Approximate values: calculated results with some random noise added.

The approximate HSE06 + spin-orbit coupling result for the valence band discontinuity ΔE$_v$ (positive if higher in In$_{0.4375}$Ga$_{0.5625}$As$_{0.125}$P$_{0.875}$) of the interface of In$_{0.4375}$Ga$_{0.5625}$As$_{0.125}$P$_{0.875}$ with Al$_{0.75}$Ga$_{0.25}$As$_{0.8125}$P$_{0.1875}$ grown on GaAs(001) is about 0.10 eV.
For indium-vacancy-assisted migration of indium-site iron in bixbyite indium sesquioxide (q=-3, unpaired electrons: 5), the highest transition state energy for dopant hopping at the approximate HSE06 level of theory is 1.80 eV.
The approximate r2SCAN result for the migration barrier in the (0 0 1) plane of F migration by the interstitial mechanism in WSe2 (P63/mmc, bulk 2H, charge -1) (remark: r2SCAN's barrier changed by -0.10 eV from the smaller supercell to the larger, so it may not be converged in the cell's size) is 1.50 eV.
At the approximate r2SCAN level, the free energy of grain boundary segregation for Al alloyed with F (T = 800 K) is -0.85 eV.
Method: approximate r2SCAN; property: mean segregation energy ΔE$_{seg}$ per point defect; structure: the Σ7 (0001) Ru twist grain boundary with V_Ru at both the roomy and the tight site; value: -0.69 eV.
For Si on Ga's site next to Zn on Ga's site in CuAu-I ordered InGaAs2 (P-4m2, an ordered alloy), we find the approximate r2SCAN lowest obtained energy ΔE$_{min}$ at 5.92 Å defect spacing and charge 0, measured from the closest-pair configuration to be 0.11 eV.
In the approximate r²SCAN+rVV10 with HSE06 band edges description of a MgBr$_2$/HfNBr van der Waals heterostructure, the conduction band discontinuity ΔE$_c$ (positive if higher in MgBr$_2$) is about 1.8 eV.
Estimated E$_m$ along [0 1 0] for aluminum-vacancy-assisted migration of aluminum-site silicon in θ-aluminium oxide (q=-2) (approximate r2SCAN): about 3.3 eV.
The approximate r2SCAN prediction for the activation barrier for 3D migration (upper bound) of N$_{\mathrm{i}}$ migration in garnet Y$_3$Al$_5$O$_{12}$ (q=-1) is 0.57 eV.
In this work, the rigid work of separation for a film of InOs on ZrO$_2$ (remark: a learned potential made the glass) at the approximate r2SCAN level is about 0.2 J m⁻².
Note on titanium-vacancy-assisted migration of titanium-site indium in rock salt titanium mononitride: highest transition state energy for dopant hopping with approximate r2SCAN is about 1.31 eV.
We consider arsenic-vacancy-assisted migration of arsenic-site tellurium in zinc blende aluminum arsenide (q=0), for which the approximate r2SCAN 3D migration barrier is 3.22 eV.
Density functional theory with approximate r²SCAN+rVV10 with HSE06 band edges puts the conduction band discontinuity ΔE$_c$ (positive if higher in SrCl$_2$) for a SrCl$_2$(111)/LuTaO$_4$(010) heterostructure at 1.61 eV.
Q: What is the approximate HSE06 pair binding energy (positive = bound) for (Sn$_{\mathrm{Ga}}$-Ti$_{\mathrm{Ga}}$)$^{2+}$ formed from Sn$_{\mathrm{Ga}}^{1+}$ + Ti$_{\mathrm{Ga}}^{1+}$ for the Sn$_{\mathrm{Ga}}$–Ti$_{\mathrm{Ga}}$ complex in beta-gallia? A: -0.28 eV.
